Estimates, from a fitted model

Each compound, then its ML-estimated compression modulus [GPa]
BaSi4 57
Dy<sub>4</sub>NiGe<sub>4</sub>S<sub>15</sub> 59
Mn<sub>0.13</sub>Ni<sub>0.87</sub>Rh<sub>2</sub>O<sub>4</sub> 193
Sc<sub>2</sub>AlC 101
GaNi<sub>4</sub>S<sub>8</sub> (space group F-43m) 98
Fe(ClO<sub>3</sub>)<sub>3</sub> 22.8
SmO2 (space group Fm-3m) 176
NaMg(SO<sub>4</sub>)Cl 42.8